Machine-learning estimates for known or invented materials (not first-principles results):

Calculations on Rb2UO2S2 (C2/m) with ML-r2SCAN shifted to the HSE06 gap+SOC yield a birefringence Δn at long wavelengths of 0.3.
Calculations on K3LiPu2O6 (C2/m) with ML-r2SCAN shifted to the HSE06 gap yield a birefringence Δn at long wavelengths of 0.19.
With ML-r2SCAN+rVV10 shifted to the HSE06 gap, we obtain for (C6H8N4)I2 (C2/m) a birefringence Δn at long wavelengths of 0.3.
Calculations on Mg4Mn3O10 (I4/mmm) with ML-r2SCAN+U shifted to the HSE06 gap yield a birefringence Δn at long wavelengths of 0.04.
With ML-r2SCAN shifted to the HSE06 gap, we obtain for Be2SiS2Br4 (Ibam) a birefringence Δn at long wavelengths of 0.08.
With ML-r2SCAN shifted to the HSE06 gap, we obtain for RbTlBiSb3O3F9 (C2/m) a birefringence Δn at long wavelengths of 0.08.
Calculations on GdP3Se6 (Cm) with ML-r2SCAN+rVV10 shifted to the HSE06 gap yield a birefringence Δn at long wavelengths of 0.4.
Calculations on SrFe(SO4)2 (R-3) with ML-r2SCAN+U shifted to the HSE06 gap yield a birefringence Δn at long wavelengths of 0.010.